Neural-network predictions for known or invented materials

formula, symmetry, system, functional, remark, result
BaY6CdNi6O17, "P-1, no. 2", "cadmium interstitial, in the growth that favours it most", ML-r2SCAN with HSE06 band edges, further charges may be stable, formation energy with Fermi level in mid gap 4.62 eV
ZnAl2GeN4, I-42m, Ni on Ge's site, "an ML model of the study of a defect (r2SCAN, against HSE06's band edges)", further charges may be stable, "defect's formation energy in mid-gap, under the growth that favours it 4.29 eV"
Li3NbO4, P-43m, "Li vacancy, in the growth that favours it most", ML-r2SCAN+rVV10 with HSE06 band edges, further charges may be stable, formation energy with Fermi level in mid gap 0.73 eV
La3BeCrS7, P63, P on Cr's site, "an ML model of the study of a defect (r2SCAN+rVV10, against HSE06's band edges)", further charges may be stable, "defect's formation energy in mid-gap, under the growth that favours it 0.84 eV"
LaGaO3, Pnma, "Mg on La's site, in the growth that favours it most", ML-r2SCAN with HSE06 band edges, further charges may be stable, formation energy with Fermi level in mid gap 1.13 eV
KCdSb, P4/nmm, "Tm on Cd's site, in the growth that favours it most", ML-r2SCAN+rVV10 with HSE06 band edges, further charges may be stable, formation energy with Fermi level in mid gap 0.44 eV
Na2PaNbO6, "P1, no. 1", niobium interstitial, "an ML model of the study of a defect (r2SCAN, against HSE06's band edges)", further charges may be stable, "defect's formation energy in mid-gap, under the growth that favours it -1.54 eV"
SrIn4As4S, "R3m, no. 160", "cobalt replacing indium, in the growth that favours it most", ML-r2SCAN+rVV10 with HSE06 band edges, further charges may be stable, formation energy with Fermi level in mid gap 1.32 eV